Machine-learning estimates, not calculations

Task: estimate the estimated r²SCAN+rVV10 result for LaMg2 (111) grown on Ga4GeO8 (20-1) (remark: this method failed a lab check: work of separation).
Answer: work of separation 1.3 J/m²

Task: estimate the estimated r²SCAN+rVV10 result for CoGa3 (001) grown on InGaSb2 (001) [zincblende (100)] (remark: this method failed a lab check: work of separation).
Answer: work of separation 1.8 J/m²

Task: estimate the estimated r²SCAN+rVV10 result for chromium germanium telluride (0001) grown on lanthanum oxysulfide (0001).
Answer: work of separation 0.5 J/m²

Task: estimate the estimated r²SCAN+rVV10 result for Pm-3m CuAu3(111) on Fm-3m LiBr(110) (remark: this method failed a lab check: work of separation).
Answer: work of separation 0.4 J/m²

Task: estimate the estimated r²SCAN+rVV10 result for Cu3AsS4 (010) grown on gallium germanium telluride (0001).
Answer: work of separation 0.3 J/m²

Task: estimate the estimated r²SCAN+rVV10 result for potassium (110) on top of rock salt-structured vanadium nitride (001) (remark: this method has passed no lab check, and failed one on pairs that react).
Answer: work of separation 0.7 J/m²

Task: estimate the estimated r²SCAN+rVV10 result for niobium carbide (100) grown on gold (100).
Answer: work of separation 2 J/m²

Q: What does estimated r²SCAN+rVV10 give for R3c BiFeO3(11-20) on P21/c Ca3WO6(010)?
A: The work of separation is 2.6 J/m².

Task: estimate the estimated r²SCAN+rVV10 result for P42/mnm MoO2(101) on P63/mmc Co(10-10).
Answer: work of separation 2.2 J/m²

Task: estimate the estimated r²SCAN+rVV10 result for Pm-3m CuAu3(110) on Cmcm AgCuS(010) (remark: this method failed a lab check: work of separation).
Answer: work of separation 1.7 J/m²

Task: estimate the estimated r²SCAN+rVV10 result for Bi2Te2S (0001) grown on hexagonal silicon nitride (0001).
Answer: work of separation 0.9 J/m²

Task: estimate the estimated r²SCAN+rVV10 result for Fd-3m YNi2(100) on P-31c Ti3O(10-11).
Answer: work of separation 3.7 J/m²

Q: What does estimated r²SCAN+rVV10 give for rhodium (111) on top of alumina (11−20) (corundum type) (remark: this method failed a lab check: a work of adhesion's change between two substrates)?
A: The work of separation is 1.7 J/m².

Q: What does estimated r²SCAN+rVV10 give for I4/mmm Pt2Si(101) on P4/mmm CuAu(001)?
A: The work of separation is 3.2 J/m².

Q: What does estimated r²SCAN+rVV10 give for P6/mmm TaB2(10-11) on Pnma PdGe(101)?
A: The work of separation is 2.2 J/m².

Task: estimate the estimated r²SCAN+rVV10 result for Ta4N5 (001) grown on trichromium silicide (100).
Answer: work of separation 3.4 J/m²